Learned estimates of DFT results:

We ran ML-r²SCAN on the YGa₆/AlGaAs₂(001) contact and found that its γ_int is 0.10 J/m^2.
When Ba₂AuIr₃Sn₄ in P4̄m2, tetragonal is calculated with ML-r²SCAN, the predicted bandgap energy is 0.00 eV.
When PbMn(GeO₄)₂ in R3̄, rhombohedral is calculated with ML-r2SCAN+U and HSE06, the static dielectric constant is 15.3.
We ran ML-r²SCAN on Y₃Rh₂Cu in P4/mmm, tetragonal and found that its predicted bandgap energy is 0.00 eV.
We ran ML-r²SCAN on Mg₇Pd₂Ni₂(113) in C2/m, monoclinic and found that its surface energy σ is 1.11 J/m^2.
We ran ML-r²SCAN on La₂Te₄SeO₁₄ in P1̄, triclinic and found that its modulus of rigidity (G) is 23.4 GPa.
We ran an ML model of the study of adsorption in HSE06 (starting from r2SCAN's structures) on SrAg₃Ge(101̄1) in P6₃mc, hexagonal and found that its ΔE_H* (HSE06) is -0.25 eV.
We ran ML-HSE06 + SOC on InGaAs (In content 43.75%)/Al₀.₅Ga₀.₅As₀.₁₂₅Sb₀.₈₇₅ on InAs₀.₅P₀.₅(001) (remark: this method failed a lab check) and found that its conduction band offset ΔE_c (positive if lower in the first layer) is 1.11 eV.
We ran ML-r2SCAN+rVV10 with HSE06 band edges on I4₁md niobium phosphide (001) on top of P3̄m1 praseodymium(III) oxide (0001) (remark: this method failed a lab check; 4f levels left out) and found that its φ_Bn is 1.29 eV.
When CuSnTa₂O₈ in C2/c, monoclinic is calculated with ML-r²SCAN (remark: without LO-TO splitting), the highest optical phonon frequency at Γ is 845 cm⁻¹.
When K₂NaP₃O₉ in R3, rhombohedral is calculated with ML-r²SCAN, the r2SCAN-calculated ε_inf is 2.20.
When CoB₂IrRh₂ in Pmm2, orthorhombic is calculated with ML-r²SCAN, the intraband plasma energy at the r2SCAN level is 4.33 eV.
When an O vacancy in Cs₄K₃RbAu₈O₈ in I4mm, tetragonal is calculated with ML-r2SCAN with HSE06 band edges (remark: further charges may be stable), the ε(0/+) − E_v is 0.53 eV.
When amorphous Sc54C39Ti7 oxide is calculated with ML-r²SCAN (remark: a learned potential made the glass), the predicted band gap including tail states is 3.35 eV.
We ran ML-r²SCAN on Sr₂LaAlO₅ in Fmmm, orthorhombic and found that its hole mass is 1.62 m_0.
When β-Al0.75In0.25GaO3/β-In0.5Ga1.5O3 on β-Ga2O3(−201) is calculated with an ML model of a dielectric-dependent hybrid + SOC (remark: this method failed a lab check), the valence band offset ΔE_v (positive if lower in the second layer) is -0.29 eV.
We ran ML-r²SCAN on La₃Co₄Ge₄ in I4̄3m, cubic and found that its ΔE_f is -0.53 eV/atom.
We ran ML-r²SCAN on Sr₃Ca₂Al₆O₁₄(001) in P2₁, monoclinic (from the bulk band edges) and found that its ionization energy is 6.16 eV.
We ran ML-r2SCAN+rVV10 with HSE06 band edges on CuZn(110) bonded to β-gallia-type alumina(100) and found that its φ_Bn is 3.01 eV.
When La₂Fe₂B₂C(512̄) in C2/m, monoclinic is calculated with ML-DFT-LDA, the surface energy σ is 1.67 J/m^2.
When Ta₄Fe₅Zn(100) in P4/mmm, tetragonal is calculated with ML-r²SCAN, the electron work function is 4.07 eV.
When Mn2InF7 in Pmn21 is calculated with ML-r²SCAN, the ΔE_f is -2.84 eV/atom.
We ran ML-r2SCAN+rVV10 on the (Al_Cd + Cd_Al) defect complex in CdAl₄Sb₄S in R3m, rhombohedral (charge: 0) and found that its swap energy ΔE_swap for two nearby atoms is 0.70 eV.
We ran ML-r²SCAN on Cd₂BaTeO₆ in P2₁/c, monoclinic (temp. 300 K) and found that its phonon thermal conductivity of the isotopically pure crystal is 1.56 W/(m·K).
We ran ML-r²SCAN on MgSbAsS₆ in P3̄1c, trigonal and found that its static dielectric constant is 15.9.
When the Zr₃Co/c-BN(110) contact is calculated with ML-r²SCAN, the γ_int is 2.50 J/m^2.
We ran ML-r2SCAN with HSE06 band edges on a H interstitial defect in K₂ZnSiTe₄ in C2/c, monoclinic (in the growth regime where the defect forms most readily) (remark: further charges may be stable) and found that its formation energy with the Fermi level at midgap is 1.57 eV.
We ran ML-HSE on Y on Ba's site in BaF2 in Pnma (remark: further charges may be stable) and found that its ε(-/0) − E_v is 8.68 eV.
We ran ML-r2SCAN+rVV10 with HSE06 band edges on Al substituting for Be in BeCl₂ (beryllium dichloride) in Ibam, orthorhombic (remark: further charges may be stable) and found that its ε(0/+) − E_v is 4.89 eV.
We ran an ML model of a dielectric-dependent hybrid + SOC on β-AlGaO₃/β-(Al₀.₇₅Ga₀.₂₅)₂O₃ on β-Al₀.₂₅In₀.₂₅Ga₁.₅O₃(010) (remark: this method failed a lab check) and found that its valence band offset ΔE_v (positive if lower in the second layer) is 0.14 eV.
When LaBTeO₆ in P3̄1c, trigonal is calculated with ML-r²SCAN, the high-frequency dielectric constant is 3.53.
We ran ML-r²SCAN on amorphous Si86Ta10La4 oxynitride with 39% N (remark: a learned potential made the glass) and found that its formation energy per atom (ΔE_f) is -2.11 eV/atom.